Estimates for ideal, clean interfaces

crystal	method	remark	work of separation W_sep [J/m2]
I4/mcm Ta2B(101) on P63/mmc Al5C3N(0001)	ML-predicted r²SCAN+rVV10	this method failed a lab check: work of separation	2.7
Pm-3m TiIr3(110) on Fm-3m Ac(111)	ML-predicted r²SCAN+rVV10	-	3.96
6H silicon carbide (0001)B/cubic SnF₃ (111) interface	ML-predicted r²SCAN+rVV10	-	1.81
Cmcm CaAg(010) on Fm-3m Pt(111)	ML-predicted r²SCAN+rVV10	-	3.1
P-6m2 MoC(10-10) on I4/mmm Y2BiO2(103)	ML-predicted r²SCAN+rVV10	-	1.59
cubic tantalum (100)/tetragonal niobium phosphide (103) interface	ML-predicted r²SCAN+rVV10	-	4.1
cubic VTc (111)/trigonal silicon ditelluride (0001) interface	ML-predicted r²SCAN+rVV10	-	3.01
cubic MgPd (111)/rhombohedral MgAl₂Se₄ (0001) interface	ML-predicted r²SCAN+rVV10	this method failed a lab check: work of separation	0.7